Estimates, from a fitted model

Columns: ML-estimated band gap [eV]; ML-estimated volume per atom [Å³/atom]
Ba2Sb2Se5: 1.34, 31
La4Cu6CdTe10: 0.81, 27
orthorhombic RbTaSe2O7 (Cmc2_1, no. 36): 4.45, 16.2
ordered SrSn0.5Si0.5P2: 1.68, 24
Na0.5Rb0.5Br: 6.74, 34
SrMn2(PO4)2: 4.91, 12.6
CePrFe2WO9: 1.98, 12.4
Sr(HO)2: 6.17, 12.0